At the ML-r2SCAN with HSE06's shift level, non-crystalline TiO2-ZrO2 (molar ratio 53:47) (remark: a learned potential made the glass; this method failed a lab check) shows an estimated optical band gap (Tauc) of 4.19 eV.
According to ML-r2SCAN with HSE06's shift, non-crystalline HfO2–Nb2O5–TiO2 (57.8 mol% HfO2, 15.6 mol% Nb2O5, 26.6 mol% TiO2) (remark: a learned potential made the glass; this method failed a lab check) has an estimated optical band gap (Tauc) of 4.23 eV.
At the ML-r2SCAN with HSE06's shift level, non-crystalline Ga53Ag33Te14 (at.%) (remark: a learned potential made the glass; this method failed a lab check) shows an estimated optical band gap (Tauc) of 0.96 eV.
At the ML-r2SCAN with HSE06's shift level, non-crystalline Ge21Si73S6 (at.%) (remark: a learned potential made the glass; this method failed a lab check) shows an estimated optical band gap (Tauc) of 1.16 eV.
At the ML-r2SCAN with HSE06's shift level, non-crystalline Ge34Sb51Se15 (at.%) (remark: a learned potential made the glass; this method failed a lab check) shows an estimated optical band gap (Tauc) of 0.27 eV.
At the ML-r2SCAN with HSE06's shift level, non-crystalline Si0.52Hf0.45B0.03O1.54N0.29 (remark: a learned potential made the glass; this method failed a lab check) shows an estimated optical band gap (Tauc) of 4.78 eV.
At the ML-r2SCAN with HSE06's shift level, non-crystalline TeO2–La2O3–Bi2O3 (67.5 mol% TeO2, 28.5 mol% La2O3, 4 mol% Bi2O3) (remark: a learned potential made the glass; this method failed a lab check) shows an estimated optical band gap (Tauc) of 3.75 eV.
At the ML-r2SCAN with HSE06's shift level, non-crystalline Al2O3–Y2O3–ZrO2 (45.4 mol% Al2O3, 39.8 mol% Y2O3, 14.8 mol% ZrO2) (remark: a learned potential made the glass; this method failed a lab check) shows an estimated optical band gap (Tauc) of 5.63 eV.
At the ML-r2SCAN with HSE06's shift level, amorphous Al79Ta21 oxynitride with 46% N (remark: a learned potential made the glass; this method failed a lab check) shows an estimated optical band gap (Tauc) of 3.82 eV.
At the ML-r2SCAN with HSE06's shift level, non-crystalline SiO2–B2O3–GeO2 (78 mol% SiO2, 9.9 mol% B2O3, 12.1 mol% GeO2) (remark: a learned potential made the glass; this method failed a lab check) shows an estimated optical band gap (Tauc) of 6.67 eV.
At the ML-r2SCAN with HSE06's shift level, non-crystalline P2O5–MgO (38.9 mol% P2O5, 61.1 mol% MgO) (remark: a learned potential made the glass; this method failed a lab check) shows an estimated optical band gap (Tauc) of 6.98 eV.
At the ML-r2SCAN with HSE06's shift level, non-crystalline Sn9Si41Se50 (at.%) (remark: a learned potential made the glass; this method failed a lab check) shows an estimated optical band gap (Tauc) of 1.87 eV.
According to ML-r2SCAN with HSE06's shift, non-crystalline HfO2–SiO2–La2O3–Ta2O5 (50.9 mol% HfO2, 27.9 mol% SiO2, 13.3 mol% La2O3, 7.9 mol% Ta2O5) (remark: a learned potential made the glass; this method failed a lab check) has an estimated optical band gap (Tauc) of 5.36 eV.
At the ML-r2SCAN with HSE06's shift level, amorphous Si72Zn17Nb11 oxide (remark: a learned potential made the glass; this method failed a lab check) shows an estimated optical band gap (Tauc) of 4.84 eV.
According to ML-r2SCAN with HSE06's shift, amorphous La48Ti36Ge16 oxide (remark: a learned potential made the glass; this method failed a lab check) has an estimated optical band gap (Tauc) of 4.65 eV.
According to ML-r2SCAN with HSE06's shift, amorphous Al72Zn13Ba11Ge4 oxide (remark: a learned potential made the glass; this method failed a lab check) has an estimated optical band gap (Tauc) of 4.80 eV.
At the ML-r2SCAN with HSE06's shift level, non-crystalline TeO2–Lu2O3 (93.6 mol% TeO2, 6.4 mol% Lu2O3) (remark: a learned potential made the glass; this method failed a lab check) shows an estimated optical band gap (Tauc) of 3.63 eV.
At the ML-r2SCAN with HSE06's shift level, non-crystalline TiO2–Ta2O5–SiO2–P2O5 (59 mol% TiO2, 12.7 mol% Ta2O5, 20.5 mol% SiO2, 7.8 mol% P2O5) (remark: a learned potential made the glass; this method failed a lab check) shows an estimated optical band gap (Tauc) of 4.31 eV.
According to ML-r2SCAN with HSE06's shift, amorphous B35Nb30Bi23Zr12 oxide (remark: a learned potential made the glass; this method failed a lab check) has an estimated optical band gap (Tauc) of 4.11 eV.
At the ML-r2SCAN with HSE06's shift level, amorphous Nb37Ni34Se23Si6 oxide (remark: a learned potential made the glass; this method failed a lab check) shows an estimated optical band gap (Tauc) of 4.15 eV.
According to ML-r2SCAN with HSE06's shift, non-crystalline TiO2–Al2O3 (79.5 mol% TiO2, 20.5 mol% Al2O3) (remark: a learned potential made the glass; this method failed a lab check) has an estimated optical band gap (Tauc) of 4.11 eV.
According to ML-r2SCAN with HSE06's shift, non-crystalline As36Te13Se45S6 (at.%) (remark: a learned potential made the glass; this method failed a lab check) has an estimated optical band gap (Tauc) of 1.29 eV.
At the ML-r2SCAN with HSE06's shift level, non-crystalline SiO2–B2O3–Al2O3 (71 mol% SiO2, 25.2 mol% B2O3, 3.9 mol% Al2O3) (remark: a learned potential made the glass; this method failed a lab check) shows an estimated optical band gap (Tauc) of 7.98 eV.
According to ML-r2SCAN with HSE06's shift, non-crystalline Fe14Te70S16 (at.%) (remark: a learned potential made the glass; this method failed a lab check) has an estimated optical band gap (Tauc) of 0.69 eV.
According to ML-r2SCAN with HSE06's shift, amorphous Al96Fe4 oxynitride with 23% N (remark: a learned potential made the glass; this method failed a lab check) has an estimated optical band gap (Tauc) of 4.39 eV.
According to ML-r2SCAN with HSE06's shift, amorphous Sr41Si39Ge20 oxide (remark: a learned potential made the glass; this method failed a lab check) has an estimated optical band gap (Tauc) of 5.34 eV.
According to ML-r2SCAN with HSE06's shift, non-crystalline SrO–Al2O3–GeO2 (46.7 mol% SrO, 19.8 mol% Al2O3, 33.5 mol% GeO2) (remark: a learned potential made the glass; this method failed a lab check) has an estimated optical band gap (Tauc) of 4.82 eV.
At the ML-r2SCAN with HSE06's shift level, amorphous Zr71Ti16La13 oxide (remark: a learned potential made the glass; this method failed a lab check) shows an estimated optical band gap (Tauc) of 4.55 eV.
At the ML-r2SCAN with HSE06's shift level, non-crystalline TiO2–ZnO–Ta2O5 (84.8 mol% TiO2, 10.5 mol% ZnO, 4.7 mol% Ta2O5) (remark: a learned potential made the glass; this method failed a lab check) shows an estimated optical band gap (Tauc) of 4.05 eV.
At the ML-r2SCAN with HSE06's shift level, non-crystalline W0.83Ca0.1La0.07O0.71N1.32 (remark: a learned potential made the glass; this method failed a lab check) shows an estimated optical band gap (Tauc) of 2.86 eV.
According to ML-r2SCAN with HSE06's shift, non-crystalline Te85Se15 (at.%) (remark: a learned potential made the glass; this method failed a lab check) has an estimated optical band gap (Tauc) of 0.51 eV.
According to ML-r2SCAN with HSE06's shift, amorphous Si62Pt20P18 oxide (remark: a learned potential made the glass; this method failed a lab check) has an estimated optical band gap (Tauc) of 4.68 eV.